Estimated by a model fitted to DFT

A Sr_Y substitution beside oxygen substituting for yttrium in cubic Y2O3 was studied in surrogate HSE06, where its binding energy of the complex formed via O_Y(+1) + Sr_Y(-1) → O_Y–Sr_Y(0) equals 0.84 eV.
The V_O-V_Si pair in HfSiO4 (space group I41/amd) was studied in ML-HSE06 (remark: shallow levels aren't counted), where its location of ε(+1/0) above the valence band edge equals 2.5 eV.
Within ML-HSE06, the Al_C-Na_i pair in C (space group Fd-3m) (remark: shallow levels aren't counted) is found to have a charge transition level (+1/0) below the conduction band minimum of 4.9 eV.
Within surrogate HSE06, Cu at an interstitial site and Ag substituting for Zn on neighbouring sites in wurtzite ZnO (space group P63mc) (remark: shallow levels aren't counted) is found to have a ε(+2/+1) referenced to the valence band edge of 0.24 eV.
The -2 state of vacancy-mediated Mo_C (V_C partner) in SiC (4H) was studied in ML-HSE06, where its migration enthalpy equals 4.42 eV.
A complex of substitutional In on the Ge sublattice and a Be atom at an interstitial site in diamond-cubic Ge was studied in surrogate HSE06, where its energy gain upon In_Ge(-1) + Be_i(0) → In_Ge–Be_i(-1) equals 0.25 eV.
Within surrogate HSE06, the C_i-Cl_i pair in diamond cubic Si (remark: shallow levels aren't counted) is found to have a (0/-1) level measured from the valence band maximum of 0.99 eV.
A single Si atom replacing B as a nearest neighbour of a single Fe interstitial in h-BN (space group P63/mmc) was studied in estimated HSE06, where its binding energy (positive if they attract) (Fermi level at mid-gap) equals 0.26 eV.